## Y in the Ag matrix (T = 700 K)
ML-r²SCAN results
GB segregation free energy: -0.39 eV

## Ba2HfO4 (space group No. 139), point defect La_Ba
ML-DD-RSH-CAM results
remark: further charges may be stable
(+/0) donor level above the valence band: 6.02 eV

## (0 0 1) Sr2Ge2Si surface (space group No. 2)
ML-r²SCAN results
work function φ: 2.82 eV

## amorphous As7Ta13Te80
ML-r2SCAN+D3 results
remark: a learned potential made the glass
estimated bandgap energy with band tails omitted: 0.97 eV

## Hg0.5625Cd0.4375S/In0.25Al0.75As on InP(001)
ML-HSE06 + spin-orbit coupling results
remark: this method failed a lab check
ΔEv (Hg0.5625Cd0.4375S relative to In0.25Al0.75As): -0.58 eV

## a-Si3N4 in contact with InGaAs2
ML-r2SCAN with hybrid band edges results
remark: a learned potential made the glass; this method failed a lab check
conduction band offset (barrier for electrons): 2.76 eV

## Cu2HfTe2Se (space group No. 12), point defect Mg_Cu
ML-HSE results
remark: further charges may be stable
(+/0) donor level above the valence band: 0.75 eV

## amorphous In-Mg-O (cation ratio In:Mg = 63:37)
ML-r2SCAN+rVV10 results
remark: a learned potential made the glass
Young's modulus: 115 GPa

## Ga(010) on CeO2(111) (fluorite structure)
ML-r2SCAN+rVV10 with HSE06 band edges results
electron barrier height: 0.76 eV

## Mg2Sn2AsP3 (space group C2), Sb on Sn's site
ML-DD-RSH-CAM results
remark: further charges may be stable
(+/0) donor level above the valence band: 1.68 eV

## (0001) Sc8Al5Ga10 surface (space group No. 194)
ML-r²SCAN results
work function φ: 3.90 eV

## KPd2Cu3 (space group No. 191)
ML-r²SCAN results
ρ(300 K): 6.9 micro-ohm cm

## interface of β-Al0.25La0.5Lu1.25O3 with β-AlGaO3, strained to β-Al1.5In0.25Ga0.25O3 (010)
an ML model of a dielectric-dependent hybrid + spin-orbit coupling results
remark: this method failed a lab check
ΔEv (β-Al0.25La0.5Lu1.25O3 relative to β-AlGaO3): 0.84 eV

## Ge(PO4)(OH) (space group No. 14), (1 1 -1) facet, from the bulk band edges
ML-HSE results
VBM depth below vacuum: 9.85 eV

## InP(111)A [F-43m] with a MnBi(10-10) [P63/mmc] overlayer, lattice match 4
ML-r2SCAN+rVV10 results
remark: this method failed a lab check
interface separation energy: 1.18 J m⁻²

## LaCu2Si4 (space group No. 62)
ML-r²SCAN results
ΔHf: -0.32 eV atom⁻¹

## Sm9In3Mo10N15 (space group Pm-3m)
ML-r²SCAN results
shear modulus of elasticity: 94 GPa

## SiAl4 (space group No. 71)
ML-r²SCAN results
plasma frequency: 9.91 eV

## Pd3As2S8 (space group P-3m1)
ML-DD-r2SCANH with spin-orbit coupling results
estimated energy gap: 2.54 eV

## amorphous Y-La-Ti-O (cation ratio Y:La:Ti = 74:14:12)
ML-r²SCAN results
remark: a learned potential made the glass
total dielectric constant (electronic + ionic): 20.3

## Hf2CuAs3 (space group P-4m2), (101) surface
ML-r²SCAN results
work function φ: 4.75 eV

## VWPd4 (space group No. 123), W and V on each other's sites, charge: 0
ML-r²SCAN results
formation energy of a close antisite pair: 0.03 eV

## Au3In on amorphous HfSiO4
ML-r²SCAN results
remark: a learned potential made the glass
work of separation with slabs frozen at the interface geometry: 0.36 J m⁻²

## ScCrIn4Rh (space group No. 139)
ML-r²SCAN results
direction-averaged coefficient of linear thermal expansion (CLTE) at room temperature: 14.4 10⁻⁶/K